{"formula": "SnHgK₂Se₄", "sg": "I4̄2m, No. 121", "xc": "ML-hybrid DFT (HSE06)", "predicted bandgap energy [eV]": 2.2}
{"formula": "Ni₂Sn", "sg": "Pbca, No. 61", "xc": "ML-hybrid DFT (HSE06)", "predicted bandgap energy [eV]": 0.0}